Al(001)/orthorhombic perovskite-structured YAlO3(001) by ML-r2SCAN+rVV10 (remark: this method failed a lab check) => work of separation 1.4 J m⁻²
Re(0001)/paratellurite-structured TeO2(101) by ML-r2SCAN+rVV10 (remark: this method failed a lab check) => work of separation 1.7 J m⁻²
CuPd(110) on CaCO3(10−14) (calcite structure) by ML-r2SCAN+rVV10 (remark: this method failed a lab check) => work of separation 0.7 J m⁻²
AgMg(110) on N-ended TaN(0001) (tungsten carbide structure) by ML-r2SCAN+rVV10 (remark: this method failed a lab check) => work of separation 3.1 J m⁻²
Cu(001)/β-NaFeO2-structured LiGaO2(100) by ML-r2SCAN+rVV10 (remark: this method failed a lab check) => work of separation 1.7 J m⁻²
Pd(111)/TiO2(110) (rutile type) by ML-r2SCAN+rVV10 (remark: this method failed a lab check) => work of separation 1.1 J m⁻²
CuPd(110) on WO2(111) (tugarinovite structure) by ML-r2SCAN+rVV10 (remark: this method failed a lab check) => work of separation 1.9 J m⁻²
Ca(111)/C40-structured TaSi2(0001) by ML-r2SCAN+rVV10 (remark: this method failed a lab check) => work of separation 2.1 J m⁻²
CuPd(110)/TaN(10−10) (tungsten carbide type) by ML-r2SCAN+rVV10 (remark: this method failed a lab check) => work of separation 2.3 J m⁻²
Sb(0001)/Zr-terminated aluminium diboride-structured ZrB2(0001) by ML-r2SCAN+rVV10 (remark: this method failed a lab check) => work of separation 2.0 J m⁻²
Pd(001) on InTaO4(−111) (wolframite structure) by ML-r2SCAN+rVV10 (remark: this method failed a lab check) => work of separation 1.3 J m⁻²
Rh(111)/B-terminated CuAl2-structured Ta2B(001) by ML-r2SCAN+rVV10 (remark: this method failed a lab check) => work of separation 5.4 J m⁻²